Surrogate-model predictions for possibly hypothetical materials:

Hf<sub>4</sub>TiTe<sub>3</sub>S<sub>16</sub> (space group P2/m, #10) / ML-r2SCAN+rVV10 shifted to the HSE06 gap / direct absorption coefficient at 589 nm 16.2 per μm